Estimates, from a fitted model

For each compound: ML-estimated Debye temperature Θ_D [K]; ML-estimated bulk modulus B [GPa]; ML-estimated thermal conductivity [W/(m K)]
C2/m Nb4Pd3S16, 253 44.2 10.6
ErSbTe, 230 68 11.2
Pt0.76Re0.24, 318 299 48.3
PRhCo, 401 216 10.1
Ga2NiCu3, 336 133 59
YZn3Si, 381 83 19.2
Li2SiPd3, 270 116 36.0
I4/mmm CdFe2As2, 244 73 2.50